| Compound | Symmetry | System | Theory | Remark | Ionization energy [eV] |
|---|---|---|---|---|---|
| monoclinic InK2RbCl6 (101) | P2, No. 3 | from the bulk band edges | ML-r²SCAN+rVV10 | - | 7.01 |
| monoclinic Cd10Be5Sb6Te6 (110) | C2, No. 5 | from the bulk band edges | ML-HSE06 | - | 5.10 |
| orthorhombic NaSGeN (100) | Pnma, No. 62 | from the bulk band edges | ML-HSE06 | - | 5.83 |
| monoclinic AgRbH6Si2O8 (001) | C2/m, No. 12 | from the bulk band edges | ML-HSE06 | - | 5.96 |
| CrAsO4 | Cmcm | (130) surface, from the bulk band edges | ML-HSE06 | - | 8.36 |
| La2O2Te | I4/mmm | (001) surface, from the bulk band edges | ML-HSE06 | - | 6.39 |
| monoclinic C6H8FHgN2 (100) | C2/c, No. 15 | from the bulk band edges | ML-r²SCAN+rVV10 | - | 6.15 |
| LiAlB14 | Imma | (101) surface, from the bulk band edges | ML-HSE06 | - | 5.30 |
| trigonal NpZnYO6 (10-10) | P-31c, No. 163 | from the bulk band edges | ML-HSE06 | - | 7.24 |
| orthorhombic Dy3SiN4F (010) | Pnma, No. 62 | from the bulk band edges | ML-HSE06 | 4f levels left out | 3.84 |
| hexagonal LuCl3 (10-10) | P6_3/mmc, No. 194 | from the bulk band edges | ML-HSE06 | - | 8.56 |
| triclinic Pr2CaO4SeN2 (212) | P-1, No. 2 | from the bulk band edges | ML-r²SCAN | 4f levels left out | 5.28 |
| rhombohedral CdMgO2 (11-20) | R-3m, No. 166 | from the bulk band edges | ML-r²SCAN | - | 5.38 |
| monoclinic Au2CuBr8 (11-2) | P2_1/c, No. 14 | from the bulk band edges | ML-HSE06 | - | 7.56 |
| hexagonal Cd2Ca2Sb2O (10-11) | P6_3/mmc, No. 194 | from the bulk band edges | ML-r²SCAN | - | 3.59 |
| Na2CoSnF8 | P-1 | (100) surface, from the bulk band edges | ML-r²SCAN | - | 6.02 |
| monoclinic TaRbCl6 (310) | C2/c, No. 15 | from the bulk band edges | ML-r²SCAN+rVV10 | - | 7.81 |
| orthorhombic SnIrAgO4 (101) | Imma, No. 74 | from the bulk band edges | ML-HSE06 | - | 5.13 |
| monoclinic RbAsSe3 (010) | P2_1, No. 4 | from the bulk band edges | ML-HSE06 | - | 5.42 |
| monoclinic GdSO4F (011) | P2_1/c, No. 14 | from the bulk band edges | ML-HSE06 | - | 9.46 |
| rhombohedral BeGd2SiO6 (3-1-21) | R-3, No. 148 | from the bulk band edges | ML-HSE06 | - | 7.56 |
| Rb2ZnCl4 | Pnma | (001) surface, from the bulk band edges | ML-HSE06 | - | 7.23 |
| trigonal SnSrOTe (01-13) | P3m1, No. 156 | from the bulk band edges | ML-r²SCAN | - | 4.34 |
| trigonal BiLaTeO6 (10-11) | P-31c, No. 163 | from the bulk band edges | ML-HSE06 | - | 6.50 |